Neural-network predictions

Formula	Symmetry	Case	Functional	Remark	Result
In3Cu3Ta2S8	C2, monoclinic	-	ML-r2SCAN+rVV10	without LO-TO splitting	maximum zone-center phonon frequency (no LO-TO splitting) 437 cm⁻¹
amorphous Te47Se32As21	-	-	ML-r2SCAN+D3	a learned potential made the glass	energy of formation 0.1 eV/atom
Li5Ag4V3S12	P222	(010) surface	ML-DFT (r2SCAN)	-	ionization potential 5.6 eV
SrO(100) [Fm-3m]/K2UO4(001) [I4/mmm] stack	-	-	ML-r2SCAN+rVV10 with HSE06 band edges	-	valence band discontinuity ΔEv (positive if higher in SrO) 0.5 eV
Al0.0625Ga0.9375As0.5625Sb0.4375/InP heterostructure, strained to InP (001)	-	-	ML-HSE06 + spin-orbit coupling	this method failed a lab check	valence band discontinuity ΔEv (positive if higher in Al0.0625Ga0.9375As0.5625Sb0.4375) 0.8 eV
GaN(10-10) covered by ScAu	-	-	ML-r2SCAN with HSE06 band edges	this method failed a lab check	ΦBn 0.6 eV
Li2MgIr	P-43m, cubic	(100) face	ML-RPBE	-	C adsorption energy (RPBE) 2.1 eV
Ni3Sn4(20-1) [C2/m]/Si(100) [Fd-3m] interface	-	-	ML-r2SCAN+rVV10 with HSE06 band edges	this method failed a lab check	ΦBn 0.6 eV
Dy0.8Si0.2O1.6–MoS2 monolayer interface	-	-	ML-r2SCAN with hybrid band edges	a learned potential made the glass; this method failed a lab check; 4f levels left out	conduction band discontinuity ΔEc (positive if higher in Dy0.8Si0.2O1.6) 3.4 eV
Sb2S3	Pnma, orthorhombic	chromium incorporated on the antimony sublattice, in the growth that favours it most	ML-r2SCAN+rVV10 with HSE06 band edges	further charges may be stable	midgap formation energy 0.9 eV
YHfTaO6	P21/c	-	ML-DFT (r2SCAN)	-	low-frequency dielectric constant 20
ordered Mg0.75Zn0.25O	P4/mmm, tetragonal	aluminum incorporated on the zinc sublattice	ML-r2SCAN with HSE06 band edges	further charges may be stable	(+1/0) CTL above the VBM 4.5 eV
amorphous Al2O3-SiO2-MgO-TiO2 (34.2 mol% Al2O3, 20.1 mol% MgO and 9.4 mol% TiO2, balance SiO2)	-	-	ML-hybrid DFT (HSE06)	a learned potential made the glass	estimated gap with tail states 4.6 eV
triclinic Mg2B2O5	-	fluorine incorporated on the oxygen sublattice, in the growth that favours it most	ML-r2SCAN with HSE06 band edges	further charges may be stable	midgap formation energy 1.1 eV
Sc3Rh2In3	P-62m, hexagonal	(21-30) face	ML-r2SCAN+rVV10	-	surface energy 1.6 J/m^2
CuCdAlTe3	Cm, monoclinic	chromium incorporated on the copper sublattice	ML-DD-RSH-CAM	further charges may be stable	(+1/0) CTL above the VBM 0.8 eV
Sc3Pb electrode on ZrO2	-	-	ML-DFT (r2SCAN)	a learned potential made the glass; this method failed a lab check	effective work function of the metal on the dielectric 3.6 eV
SrY2Te3	C2/m, monoclinic	(10-1) face	ML-DFT (r2SCAN)	-	WF 2.7 eV
Nb(100) [Im-3m]/Gd2Sn2O7(110) [Fd-3m] interface	-	-	ML-r2SCAN+rVV10 with HSE06 band edges	this method failed a lab check; 4f levels left out	ΦBn 0.9 eV
amorphous Te50Ge44As6	-	-	ML-hybrid DFT (HSE06)	a learned potential made the glass	estimated electronic gap not counting tail states 1.2 eV
AlTi2VO6	I4_1/a, tetragonal	(103) face, from the bulk band edges	ML-r2SCAN+U	-	ionization potential 4.2 eV
YScO3	Imma	-	ML-DFT (r2SCAN)	-	low-frequency dielectric constant 38
Ni3NbO6	C2/c, monoclinic	-	ML-r2SCAN+U	without LO-TO splitting	maximum zone-center phonon frequency (no LO-TO splitting) 767 cm⁻¹
Ba6La3Sb3AsPN2	P2_1/c, monoclinic	-	ML-r2SCAN+rVV10	-	rigidity modulus 23 GPa
Mg2Rh4Pb3	Cmce, orthorhombic	(110) face	ML-r2SCAN+rVV10	-	WF 4.1 eV
Ag8SnBi6Br4F3	Immm	-	ML-r2SCAN+rVV10	-	formation energy per atom -0.5 eV/atom
amorphous Hf63Nb37 oxide	-	-	ML-DFT (r2SCAN)	a learned potential made the glass	static dielectric constant ε0 20
In2AsP(001) covered by NbRh	-	-	ML-DFT (r2SCAN)	-	interface energy E_int 0.3 J/m^2
ScZnGaAl	Pmmm, orthorhombic	-	ML-DFT (r2SCAN)	-	plasma frequency 5.7 eV
ordered Zn0.5Mg0.5Cl2F8	P-1, triclinic	-	ML-r2SCAN+rVV10	-	incompressibility 22 GPa
Sc4BiS2	Cmcm, orthorhombic	-	ML-hybrid DFT (HSE06)	-	estimated energy gap 0.0 eV
Co6Cu4B2Os3	I4/mmm	(110) surface	ML-r2SCAN+rVV10	-	WF 4.9 eV